Surrogate-model predictions

We ran surrogate r2SCAN+rVV10 on a cubic TiRu(100)/trigonal Ta2C(0001) junction and found that its work of separation is 5.48 J/m². When Ce(001) on Al2O3(11−20) (corundum structure) is calculated with surrogate r2SCAN+rVV10 (remark: this method failed a lab check: a work of adhesion's change between two substrates), the work of separation is 1.84 J/m².